Machine-learning estimates for known or invented materials (not calculations):

1. TiZn2 (space group #62): ML-DFT (r2SCAN) elastic shear modulus 56 GPa